# Neural-network predictions for real and hypothetical materials

Calculations on O11PdPr2Sn2Zn2 (space group I-4m2, #119) with ML-r²SCAN+rVV10 yield a static dielectric constant of 14.4.

With ML-r²SCAN on a learned potential's paths, we obtain for K diffusion via vacancies in H6KN3Sr (space group P21/c, #14) (ion charge: 2, path: the easiest) an Em of 0.52 eV.

Calculations on Ta deposited on GaN(000-1) with ML-r²SCAN yield an energy per unit interface area of -0.26 J m-2.

Calculations on a neutral Be vacancy in BeLaSe (space group P63/mmc, #194) (Be-rich growth conditions) with ML-r²SCAN yield a defect formation enthalpy ΔHf of 0.19 eV.

With ML-DD-r²SCANH with spin-orbit coupling, we obtain for Cd6Hg2SSe4Te4Zn (space group P21/c, #14) a predicted band gap Eg of 1.23 eV.

With ML-r²SCAN+rVV10 with HSE06 band edges, we obtain for MgTe2O5(001) with a BaZrO3(100) overlayer a valence-band offset (BaZrO3 minus MgTe2O5) of -1.13 eV.

With ML-r²SCAN, we obtain for Co7Sn6Zr6(011) surface (space group C222, #21) an E_surf of 1.81 J m-2.

With ML-r²SCAN, we obtain for C49-TiAg2 deposited on Si(001), with segregated Ga an energy per unit interface area of 0.29 J m-2.

Calculations on In0.5Al0.5P/In0.125Al0.875As0.375P0.625 on Ge(110) with ML-HSE06+SOC (remark: this method failed a lab check) yield a conduction-band offset (In0.125Al0.875As0.375P0.625 minus In0.5Al0.5P) of -0.09 eV.

Calculations on a dilute Ga solute in Ru (space group Fm-3m) with ML-r²SCAN yield a solution enthalpy referenced to the pure solute element of -0.33 eV.

With ML-r²SCAN, we obtain for HfRh deposited on Si(111), with segregated Hf an energy per unit interface area of -0.25 J m-2.

With ML-HSE, we obtain for W on Y's site in YMo2SbO9 (space group C2/c) (remark: further charges may be stable) a donor level (0/1+) above Ev of 3.00 eV.

With ML-r²SCAN+rVV10, we obtain for monolayer Bi2Se3 on MoSi2(110) an unrelaxed work of separation W_sep of 1.21 J m-2.

With ML-r²SCAN, we obtain for LaZn5 (space group P6/mmm, #191) a ΔHf of -0.34 eV atom⁻¹.

Calculations on Sc2Ni2Zn (space group P4/m) with ML-r²SCAN yield a modulus of elasticity in shear of 35.3 GPa.

With ML-r²SCAN+rVV10, we obtain for a PdTe2 contact to 1L SnS2 an unrelaxed work of separation W_sep of 0.24 J m-2.